compound, space group, system, theory, remark, result
La4Mg2As, I-42d, -, ML-r2SCAN, -, unscreened plasma frequency 1.38 eV
MoBO3, C2/c, -, ML-r2SCAN+U and HSE06, -, static εr 7.8
V4CN, P21/c, (010) surface, ML-RPBE, -, E_ads of CO (RPBE) -2.41 eV
Lu6Mg2Ni4O21, P2, -, ML-r2SCAN+U, -, hole effective mass 8.2 m_e
LiMn2Cr3O8, R3m, -, ML-r2SCAN+U, -, average linear thermal expansivity at T = 300 K 6.0 ppm/K
β-Al1.25Ga0.75O3/β-Al1.25In0.25Ga0.5O3 on β-Al1.25In0.25Ga0.5O3(001), -, -, an ML model of a dielectric-dependent hybrid with spin–orbit coupling, this method failed a lab check, conduction-band offset (second layer minus the first layer) -0.49 eV
SrLa2O3S(11-20) surface, R3m, from the bulk band edges, ML-HSE06, -, IP 4.80 eV
Bi2FeScO6, P4mm, -, ML-r2SCAN, -, electron band mass 0.44 m_e
Sr2GaSSb, Pmmn, -, ML-r2SCAN+rVV10, -, unscreened plasma frequency 1.55 eV
glassy Fe68Ni20Zr12, -, -, ML-r2SCAN, a learned potential made the glass, formation energy 0.03 eV per atom
Y2AgGa7, P-4m2, -, ML-r2SCAN, -, unscreened plasma frequency 3.71 eV
Ca2Ge3O8, C2/m, -, ML-r2SCAN, -, ion-clamped dielectric constant (r²SCAN) 3.42
Sb(01-12)/single-layer WSSe (Se side down), -, -, ML-r2SCAN+rVV10, -, unrelaxed interfacial cleavage energy 0.35 J/m²
Be(0001) on CaWO4(001) (scheelite structure), -, -, ML-r2SCAN+rVV10, this method failed a lab check, work of separation 0.51 J/m²
AlF3(11−20) with a Cu(111) overlayer, -, -, ML-r2SCAN+rVV10 with HSE06 band edges, -, n-type SBH 1.78 eV
Zn2HfO4, P4122, -, ML-r2SCAN, without LO-TO splitting, highest Γ-point phonon frequency 699 cm⁻¹
40.5ZnO–15.6In2O3–22WO3–22SnO2 glass (mol%), -, -, ML-r2SCAN, a learned potential made the glass, static dielectric constant 15.4
GaRhV2O8, C2/m, -, ML-r2SCAN, -, bulk modulus B 113 GPa
63.4In2O3–15.2K2O–21.4WO3 glass (mol%), -, -, ML-r2SCAN+rVV10, a learned potential made the glass, formation energy -1.90 eV per atom
Pd5InSe(001) surface, P4/mmm, -, ML-r2SCAN, -, surface energy γ 0.77 J/m²
HfIrZn(021) surface, Cmcm, -, ML-r2SCAN, -, workfunction 3.60 eV
La3Ni2Al2N3, I4/mmm, "single Al ↔ Ni site swap, charge: 0", ML-r2SCAN, -, ΔE for site exchange of a nearby atom pair 1.53 eV
Li6AsN, Cmme, -, ML-r2SCAN+rVV10, -, estimated energy band gap 1.48 eV
BaCaHgSn(100) surface, P4/nmm, -, ML-r2SCAN, -, IP 2.94 eV
amorphous Ge22Si21Sb57, -, -, ML-HSE06, a learned potential made the glass, estimated band gap excluding tail states 1.36 eV
MoSi2(110)/single-layer GeS, -, -, ML-r2SCAN+rVV10 with HSE06 band edges, this method failed a lab check, n-type SBH 0.89 eV
76Al2O3-24Bi2O3 glass (mol%), -, -, ML-r2SCAN+rVV10, a learned potential made the glass, E-modulus 111 GPa
Sc3Ir2Cu, P4/ncc, -, ML-LDA, -, shear elastic modulus 60 GPa
78.5ZnO–10.5Al2O3–8.8SiO2–2.2SnO2 glass (mol%), -, -, ML-r2SCAN+rVV10, a learned potential made the glass, formation energy -2.06 eV per atom
BaWO4-II, -, "Re-for-W substitution (Re_W), in the growth regime where the defect forms most readily", ML-r2SCAN with HSE06 band edges, further charges may be stable, defect formation enthalpy with the Fermi energy at midgap 0.01 eV
MgZn3O4, Pmn21, interstitial O, ML-r2SCAN with HSE06 band edges, further charges may be stable, charge-state transition level (+1/0) referenced to the VBM 0.75 eV
Ta3N5(011) with a Ta(110) overlayer, -, -, ML-r2SCAN+rVV10 with HSE06 band edges, -, n-type SBH 0.20 eV